Estimates, from a fitted model

# ML-estimated band gap [eV]
MnNiN2 (manganese nickel nitride) 0.53
Be6Ga2GeSe11 2.39
SbBr0.81S0.0013O0.1287 1.20
Zn3Si2S6 3.30
Mn0.07TePb0.93 0.39
YSeBr 3.09
Cs2SnBr3F3 3.52
Cr4SnSe7 (chromium tin selenide) 0.76
Ga2SiAg2HgSe7 1.86
Ba3Si1.4Ge0.6B6O16 6.07
FeSbYO4Cl 2.02
TbAgS2 2.24
Rb3Ga5Ge7S23 3.10
Na1.92Ag0.08SeO4 3.89
Sr4ZrN4 1.67
SbS2F 2.08
Br5.64Cs2I0.36NaY 5.14
Sb2S2.53Se0.47 (space group R-3m) 1.36
C4Cs4N2O 3.44